{"formula": "Ge2Li3NaO8Zn2", "sg": "Pm", "xc": "ML-HSE06", "low-frequency dielectric constant": 6.8}
{"formula": "La6Mg3H2C2O16", "sg": "Pnma", "case": "oxygen diffusion via vacancies, ion charge: -2, path: the easiest", "xc": "ML-HSE06 on a learned potential's paths", "E_mig [eV]": 0.62}